| Compound | Symmetry | Functional | Result |
|---|---|---|---|
| KGaMn6 | Pmma | ML-r2SCAN | density 4.7 g/cm³ |
| La3Ag2Sn7 | Cmmm | ML-r2SCAN | absorption of a small sphere in water (700 to 1350 nm) 4.2 μm²/μm³ |